Properties predicted by machine learning for real and hypothetical materials (not simulated directly):

I4/mmm TiH2(101) on Aea2 Si2CN4(100) was studied in ML-r2SCAN+rVV10 with HSE06 band edges (remark: this method failed a lab check), where its electron barrier equals 3.1 eV.
the Fm-3m platinum(111)/I-42d copper gallium sulfide (101) interface was studied in ML-r2SCAN+rVV10 with HSE06 band edges (remark: this method failed a lab check), where its electron barrier equals 1.3 eV.
Within ML-r2SCAN+rVV10 with HSE06 band edges, the Pmmn Ag3Sn(001)/P-3m1 zirconium disulfide (0001) interface (remark: this method failed a lab check) is found to have an electron barrier of 0.2 eV.
Within ML-r2SCAN+rVV10 with HSE06 band edges, the Fm-3m aluminum(111)/Fm-3m zirconia(111) interface, lattice match 2 (remark: this method failed a lab check) is found to have an electron barrier of 0.9 eV.
Within ML-r2SCAN+rVV10 with HSE06 band edges, the P-62m tantalum nitride (11-20)/F-43m aluminum phosphide (110) interface (remark: this method failed a lab check) is found to have an electron barrier of 0.8 eV.
Within ML-r2SCAN+rVV10 with HSE06 band edges, the P4/mmm TiAlN2(001) [rock salt (100)]/Fm-3m calcium selenide (100) interface, lattice match 2 (remark: this method failed a lab check) is found to have an electron barrier of 0.1 eV.
Within ML-r2SCAN+rVV10 with HSE06 band edges, the I4/mmm indium(101)/F-43m boron phosphide (111)A interface, lattice match 3 (remark: this method failed a lab check) is found to have an electron barrier of 1.3 eV.
the Fm-3m yttrium phosphide (100)/Fd-3m magnesium aluminate (110) interface was studied in ML-r2SCAN+rVV10 with HSE06 band edges (remark: this method failed a lab check), where its electron barrier equals 3.2 eV.
the Im-3m molybdenum(100)/Fm-3m potassium fluoride (100) interface was studied in ML-r2SCAN+rVV10 with HSE06 band edges (remark: this method failed a lab check), where its electron barrier equals 1.4 eV.
the Pnma cobalt monoboride (210)/R-3m barium hexafluorogermanate (11-20) interface was studied in ML-r2SCAN+rVV10 with HSE06 band edges (remark: this method failed a lab check), where its electron barrier equals 2.6 eV.
Within ML-r2SCAN+rVV10 with HSE06 band edges, the P63/mmc magnesium(10-11)/Cmc21 potassium triselenide (010) interface (remark: this method failed a lab check) is found to have an electron barrier of 0.1 eV.
Within ML-r2SCAN+rVV10 with HSE06 band edges, the P4/mmm manganese bismuth (001)/Cmcm tin selenide (010) interface (remark: this method failed a lab check) is found to have an electron barrier of 0.0 eV.
I4/mcm Ta2Ni(110) on Pnma NdRhO3(011) was studied in ML-r2SCAN+rVV10 with HSE06 band edges (remark: this method failed a lab check; 4f levels left out), where its electron barrier equals 0.7 eV.
the P63/mmc ruthenium(10-10)/Immm Rb2PtS2(001) interface was studied in ML-r2SCAN+rVV10 with HSE06 band edges (remark: this method failed a lab check), where its electron barrier equals 1.6 eV.
the P21/m niobium triselenide (001)/Fm-3m strontium sulfide (100) interface was studied in ML-r2SCAN+rVV10 with HSE06 band edges (remark: this method failed a lab check), where its electron barrier equals 2.6 eV.
Fm-3m Cu(111) on Pna21 ZnSiN2(010) was studied in ML-r2SCAN+rVV10 with HSE06 band edges (remark: this method failed a lab check), where its electron barrier equals 2.5 eV.